Surrogate-model predictions for known or invented materials (not simulated directly):

Crystal & Method & Remark & Effective work function of the metal on the dielectric [eV] \\
\hline
crystalline WBaN2 on amorphous Al2O3 with 4.5 O/nm² between them & ML-DFT-r2SCAN & a learned potential made the glass; this method failed a lab check & 3.71 \\